Machine-learning estimates (not simulated directly).

We ran ML-DFT (r2SCAN) on Sr2(CP2)Al2 (space group P-3m1, No. 164) and found that its ε_inf is 8.

When AsTeS2 (space group P1, No. 1) is calculated with ML-r²SCAN and r²SCAN+rVV10, the ε_inf is 7.1.

We ran ML-DFT (r2SCAN) on CaCdO2 (space group Pnma, No. 62) and found that its ε_inf is 4.4.

We ran ML-DFT (r2SCAN) on Ca3Ti2O7 (space group I4/mmm, No. 139) and found that its electronic part of the relative permittivity at the r²SCAN level is 5.0.

We ran ML-DFT (r2SCAN) on ZnZr(AsO4)2 (space group C2/m, No. 12) and found that its electronic part of the relative permittivity at the r²SCAN level is 3.5.

When Ti2VO2(PO4)2 (space group P21/c, No. 14) is calculated with ML-hybrid DFT (HSE06), the ε_inf is 4.2.

When lead titanate (space group P4mm, No. 99) is calculated with ML-DFT (r2SCAN), the ε_inf is 5.8.

We ran ML-DFT (r2SCAN) on Y4O4P3 (space group Amm2, No. 38) and found that its ε_inf is 7.6.

We ran ML-hybrid DFT (HSE06) on Tb(SH)S (space group P21/m, No. 11) and found that its ε_inf is 5.1.

We ran ML-DFT (r2SCAN) on LiYTe2 (space group P2/m, No. 10) and found that its electronic part of the relative permittivity at the r²SCAN level is 7.0.

When MgBe2(PO4)2 (space group P-31c, No. 163) is calculated with ML-DFT (r2SCAN), the electronic part of the relative permittivity at the r²SCAN level is 2.6.

When Cd2GaO2N (space group Cmc21, No. 36) is calculated with ML-r²SCANh, the ε_inf is 5.1.

When MoBeO3 (space group R-3c, No. 167) is calculated with ML-HSE06, on the structure from r²SCAN+U, the ε_inf is 6.0.

When Rb3BP2 (space group Immm, No. 71) is calculated with ML-DFT (r2SCAN), the electronic part of the relative permittivity at the r²SCAN level is 3.9.

We ran ML-DFT (r2SCAN) on Na3BiSiO4(CO3) (space group P21/m) and found that its ε_inf is 3.0.

When Sr2V2O5 (space group Pnma) is calculated with ML-hybrid DFT (HSE06), the ε_inf is 4.5.